Compound, Theory, Remark, Estimated Tauc bandgap Eg [eV]
a-Ga₀.₁₈S₀.₈₂, ML-r2SCAN with HSE06's shift, a learned potential made the glass; this method failed a lab check, 2.0
amorphous Ge12Se40Te48, ML-r2SCAN with HSE06's shift, a learned potential made the glass; this method failed a lab check, 0.8